Machine-learning estimates, not calculations

| compound | functional | work of separation [J/m²] |
|---|---|---|
| P4/nmm CuMnAs(100) on Pm-3m TbHg(110) | estimated r²SCAN+rVV10 | 2.3 |
| film of TaC(100) on YbIn(111) | estimated r²SCAN+rVV10 | 1.8 |
| film of TiO2(100) [P42/mnm] on NaHF2(01-12) | estimated r²SCAN+rVV10 | 0.5 |
| film of Cs2O(10-14) on Nb2Se9(001) | estimated r²SCAN+rVV10 | 0.5 |